Neural-network predictions.

Formula & Method & Remark & Young's modulus (Y) [GPa] \\
\hline
amorphous Si50B26Li24 oxide & ML-r2SCAN+rVV10 & a learned potential made the glass & 55 \\
amorphous W–P–N (60 at.% W, 25 at.% P and 15 at.% N) & ML-r2SCAN meta-GGA & a learned potential made the glass; the modulus is about 15% above a fully relaxed glass's & 209 \\
amorphous SnGeInAlOx (Sn:Ge:In:Al = 57:21:18:4) & ML-r2SCAN+rVV10 & a learned potential made the glass & 114 \\
amorphous La78Y22 oxynitride with 41% N & ML-r2SCAN+rVV10 & a learned potential made the glass & 71 \\
amorphous hafnium boron oxide (B/(Hf+B) = 0.05) & ML-r2SCAN+rVV10 & a learned potential made the glass & 149 \\
amorphous tantalum hafnium titanium oxide (Ti/(Ta+Hf+Ti) = 0.03, Hf/(Ta+Hf+Ti) = 0.02) & ML-r2SCAN+rVV10 & a learned potential made the glass & 93 \\
amorphous Sb–P–Te–Se (22 at.% Sb, 48 at.% P, 18 at.% Te and 12 at.% Se) & ML-r2SCAN+rVV10 & a learned potential made the glass & 26 \\
amorphous ZnSiWOx (Zn:Si:W = 62:22:16) & ML-r2SCAN+rVV10 & a learned potential made the glass & 70 \\
amorphous Pb34As66 & ML-r2SCAN+rVV10 & a learned potential made the glass & 30 \\
amorphous boron lanthanum oxide (B₀.₉₃La₀.₀₇O₁.₅) & ML-r2SCAN+rVV10 & a learned potential made the glass & 41 \\
amorphous Zn–Co–Ni (55 at.% Zn, 29 at.% Co and 16 at.% Ni) & ML-r2SCAN meta-GGA & a learned potential made the glass; the modulus is about 15% above a fully relaxed glass's & 100 \\
amorphous HfAlSiOx (Hf:Al:Si = 54:32:14) & ML-r2SCAN+rVV10 & a learned potential made the glass & 139 \\
amorphous Si79Ti11La10 & ML-r2SCAN meta-GGA & a learned potential made the glass; the modulus is about 15% above a fully relaxed glass's & 95 \\
amorphous Si62Al33B5 oxynitride with 11% N & ML-r2SCAN+rVV10 & a learned potential made the glass & 95 \\
amorphous InSnBiAlOx (In:Sn:Bi:Al = 61:17:13:9) & ML-r2SCAN+rVV10 & a learned potential made the glass & 100 \\
amorphous barium yttrium magnesium oxide (Y/(Ba+Y+Mg) = 0.11, Mg/(Ba+Y+Mg) = 0.08) & ML-r2SCAN+rVV10 & a learned potential made the glass & 43 \\
amorphous W–B–P (71 at.% W, 14 at.% B and 15 at.% P) & ML-r2SCAN meta-GGA & a learned potential made the glass; the modulus is about 15% above a fully relaxed glass's & 240 \\
amorphous Ge–Sb–Te (26 at.% Ge, 25 at.% Sb and 49 at.% Te) & ML-r2SCAN+rVV10 & a learned potential made the glass & 25 \\
amorphous Si-Na-Zr-Y-O-N (cation ratio Si:Na:Zr:Y = 78:11:7:4, N/(N+O) = 0.26) & ML-r2SCAN+rVV10 & a learned potential made the glass & 98 \\
amorphous Si₀.₇₀₈B₀.₀₈₃N₀.₂₀₈:H (28 at.% H, 2.011 g/cm3) & ML-r2SCAN+rVV10 & a learned potential made the glass & 79 \\
amorphous SiZrScOx (Si:Zr:Sc = 40:37:23) & ML-r2SCAN+rVV10 & a learned potential made the glass & 101 \\
amorphous Zr20S56Sb24 & ML-r2SCAN+rVV10 & a learned potential made the glass & 35 \\
amorphous TaSiOx (Ta:Si = 63:37) & ML-r2SCAN+rVV10 & a learned potential made the glass & 78 \\
amorphous Mg83S11Ca6 oxide & ML-r2SCAN+rVV10 & a learned potential made the glass & 114 \\